The numbers that follow are not calculations or measurements: all are machine-learned estimates of what the specified method would give. Some random noise has been added.

[estimated DFT-HSE06] The binding energy (positive if they attract) (between neutral defects) for a vacancy of La next to Be on La's site in rhombohedral LaAlO3 (R-3c) is -0.06 eV.
What does estimated DFT-HSE06 give for the attachment energy (one extra neutral interstitial joining a neutral cluster, positive if bound) of a vacancy whose nearest neighbours include one Se in diamond-cubic Ge (Fd-3m) after capturing the niobium interstitial? about 2.6 eV.
Property: relaxed film-substrate work of separation; system: the Bi(0001)/Al-terminated Nb2AlC(0001) boundary decorated with a sheet density of 2.4e14 chlorine atoms per cm² (remark: not checked against measurements); estimated DFT-r2SCAN value: 0.3 J m⁻².
Method: estimated DFT-r2SCAN; property: relaxed work of separation (impurity left on the energetically preferred surface); structure: IrO2(110) covered first with 11.7 atoms/nm² of boron and then with Rh(111) (remark: not checked against measurements); value: 3.6 J m⁻².
In the case of the B_Si substitutional defect at the interface that Si(110) forms with Sc3RuC4 (relaxed from COD 4302610) (remark: an idealized interface), the interface segregation energy (lowest-energy interface site minus semiconductor bulk site) from estimated DFT-r2SCAN is -0.3 eV.
For the Cd/Si(110) heterointerface hosting the Ni_i defect (remark: an idealized interface), the segregation energy (dopant energy at the best interface site minus that inside the semiconductor) expected from estimated DFT-r2SCAN is -0.4 eV.
Within the estimated DFT-r2SCAN approximation, the relaxed separation energy per unit area for the Ag(001)/TaSi2(0001) boundary decorated with titanium at a coverage of 3/4 ML (remark: not checked against measurements) takes the value 2.55 J m⁻².
